Provenance: each value below was estimated by a machine-learned model emulating the named method, and none was calculated or measured. Some random noise has been added.

The entry for the C_i defect as a nearest neighbour of vanadium on the Ge sublattice in SiGe (F-43m) records the ML-estimated HSE06 binding energy (drop in energy from two distant neutral defects to one neutral pair) as 2.9 eV.
The entry for an extra Ru atom between lattice sites at the interface between ScNiSi and Si(111) (remark: an idealized interface) records the ML-estimated r2SCAN segregation energy (negative when the best interface site is more stable than a site inside the semiconductor) as -1.62 eV.
Our ML-estimated r2SCAN estimate of the best-site segregation energy for the Li interstitial at the interface between amorphous Sc0.6La0.4O1.5 and Si(001) (remark: an idealized interface; a learned potential made the glass) is -1.9 eV.
This section concerns the complex formed when an extra Ru atom between lattice sites joins a vacancy with four Se on neighbouring lattice sites in Si (Fd-3m) (remark: all defects neutral), whose interstitial trapping energy in ML-estimated HSE06 is 0.5 eV.
If you need the pairwise binding energy for a vacancy on the O sublattice next to one Au atom in place of a host N atom in Si2N2O (remark: all defects neutral), ML-estimated HSE06 gives 2.67 eV.
The ML-estimated HSE06 number for the pairwise binding energy of O substituting for Ge as a nearest neighbour of Fe substituting for Ge in germanium (remark: all defects neutral) is 1.4 eV.
Here the binding energy (cost of moving the two defects far apart, all species neutral) for a single vanadium atom replacing Si directly beside La on the Si sublattice in SiGe is given by ML-estimated HSE06 as 2.1 eV.
If you need the interstitial trapping energy for the Pt_i defect held at a vacancy with four B on neighbouring lattice sites in Si (Fd-3m) (remark: all defects neutral), ML-estimated HSE06 gives 3.44 eV.
The ML-estimated r2SCAN number for the interface segregation energy (lowest-energy interface site minus semiconductor bulk site) of Zn at a site normally held by Si located at the Si(110)/GdSi boundary (remark: an idealized interface) is -2.13 eV.
The pair binding energy (energy of the isolated neutral defects minus that of the neutral pair) for tetragonal SrTiO3 containing the vanadium interstitial and a vacant Sr site as nearest neighbours, according to ML-estimated HSE06, is about 6.4 eV.
Note that the ML-estimated r2SCAN+rVV10 film-substrate work of separation (including relaxation, with the impurity remaining on the surface where it is more stable) for a layer of Cu(001) on a substrate of TaN(110) (rock salt structure) with 6.1 atoms of F per square nanometre sandwiched between them (remark: this method has passed no lab check, and failed one on pairs that react) is 0.73 J/m².
With the ML-estimated HSE06 functional, the neutral complex binding energy for a single Na interstitial and B on the Ga sublattice on neighbouring sites in Ga2O3 (C2/m) works out to about 1.5 eV.
System: one vanadium atom in an interstitial position at the plane of contact between Zn (hcp) and SiGe(110) (remark: an idealized interface); functional: ML-estimated r2SCAN; minimum segregation energy (interface minus semiconductor interior, at the most favourable site): about -2.09 eV.
